* LiCaPO₄ (P6₃, hexagonal): ML-r2SCAN meta-GGA (remark: without LO-TO splitting) ω_max(Γ) 1121 cm⁻¹
* Ba₄TeSe₂S (Imma, orthorhombic): ML-r2SCAN+rVV10 (remark: without LO-TO splitting) ω_max(Γ) 174 cm⁻¹
* RbIn₂₃O₃₄ (Amm2, orthorhombic): ML-HSE06 hybrid DFT (remark: without LO-TO splitting) ω_max(Γ) 687 cm⁻¹
* NaLiB₄O₇ (Fdd2, orthorhombic): ML-r2SCAN meta-GGA (remark: without LO-TO splitting) ω_max(Γ) 1455 cm⁻¹
* UMoO₆ (R3̄, rhombohedral): ML-r2SCAN+U (remark: without LO-TO splitting) ω_max(Γ) 942 cm⁻¹
* Sr₇La₈MgO₂₀ (P2₁/m, monoclinic): ML-r2SCAN meta-GGA (remark: without LO-TO splitting) ω_max(Γ) 575 cm⁻¹
* Cu₂Fe₃CrO₈ (P1̄, triclinic): ML-r2SCAN+U (remark: without LO-TO splitting) ω_max(Γ) 669 cm⁻¹
* Al₉GaNi₅O₂₀ (I4/mmm, tetragonal): ML-r2SCAN+U (remark: without LO-TO splitting) ω_max(Γ) 836 cm⁻¹
* pyrochlore Pt₂Lu₂O₇: ML-r2SCAN meta-GGA (remark: without LO-TO splitting) ω_max(Γ) 714 cm⁻¹
* Ba₅Ga₂Fe₄ (Cmce, orthorhombic): ML-r2SCAN meta-GGA (remark: without LO-TO splitting) ω_max(Γ) 281 cm⁻¹
* Al₂OSe₂ (P4/nmm, tetragonal): ML-r2SCAN+rVV10 (remark: without LO-TO splitting) ω_max(Γ) 750 cm⁻¹
* FeMn(PO₄)₂ (P2₁/m, monoclinic): ML-r2SCAN+U (remark: without LO-TO splitting) ω_max(Γ) 1200 cm⁻¹
* P8O17 (P21/m): ML-r2SCAN meta-GGA (remark: without LO-TO splitting) ω_max(Γ) 1378 cm⁻¹
* Na₂TaO₂(PO₄) (Pna2₁, orthorhombic): ML-r2SCAN meta-GGA (remark: without LO-TO splitting) ω_max(Γ) 1179 cm⁻¹
* GaSbSe (Pbam, orthorhombic): ML-r2SCAN meta-GGA (remark: without LO-TO splitting) ω_max(Γ) 261 cm⁻¹
* Bi₂₅GaO₃₉ (P1, triclinic): ML-r2SCAN meta-GGA (remark: without LO-TO splitting) ω_max(Γ) 692 cm⁻¹
* Cs3MoSe3 (C2/m): ML-r2SCAN meta-GGA (remark: without LO-TO splitting) ω_max(Γ) 284 cm⁻¹
* La₂CoCrO₆ (R3̄, rhombohedral): ML-r2SCAN+U (remark: without LO-TO splitting) ω_max(Γ) 702 cm⁻¹
* Ca₂Bi₂ZnTi₃O₁₂ (P4/nmm, tetragonal): ML-r2SCAN meta-GGA (remark: without LO-TO splitting) ω_max(Γ) 869 cm⁻¹
* Sr19O18(O2) (P4/n): ML-r2SCAN meta-GGA (remark: without LO-TO splitting) ω_max(Γ) 504 cm⁻¹
* CaSn₃F₁₂ (P1, triclinic): ML-r2SCAN+U (remark: without LO-TO splitting) ω_max(Γ) 605 cm⁻¹
* In(IO3)3 (P63): ML-r2SCAN meta-GGA (remark: without LO-TO splitting) ω_max(Γ) 828 cm⁻¹
* Sr2InSc3O8 (R3m): ML-r2SCAN meta-GGA (remark: without LO-TO splitting) ω_max(Γ) 642 cm⁻¹
* ScCu (Pm3̄m, cubic): ML-r2SCAN meta-GGA (remark: without LO-TO splitting) ω_max(Γ) 199 cm⁻¹
* Tl₃MoO₄ (C2/c, monoclinic): ML-r2SCAN meta-GGA (remark: without LO-TO splitting) ω_max(Γ) 815 cm⁻¹
* Rb₂BaO₂ (P2₁/c, monoclinic): ML-r2SCAN+U (remark: without LO-TO splitting) ω_max(Γ) 422 cm⁻¹
* Ba2NiTeO6 (P21/c): ML-r2SCAN+U+rVV10 (remark: without LO-TO splitting) ω_max(Γ) 732 cm⁻¹
* Ra₂MnO₃ (Cmce, orthorhombic): ML-r2SCAN+U (remark: without LO-TO splitting) ω_max(Γ) 543 cm⁻¹
* Li₄CoFeS₄ (I222, orthorhombic): ML-r2SCAN+rVV10 (remark: without LO-TO splitting) ω_max(Γ) 415 cm⁻¹
* CaGa₂SnO₆ (R3̄, rhombohedral): ML-r2SCAN meta-GGA (remark: without LO-TO splitting) ω_max(Γ) 658 cm⁻¹
* Rb₆Mn₅H₁₄O₄F₂ (P2₁/c, monoclinic): ML-r2SCAN+U (remark: without LO-TO splitting) ω_max(Γ) 2775 cm⁻¹
* GaAgBi₂Sb₂Se₈ (P1̄, triclinic): ML-r2SCAN+rVV10 (remark: without LO-TO splitting) ω_max(Γ) 244 cm⁻¹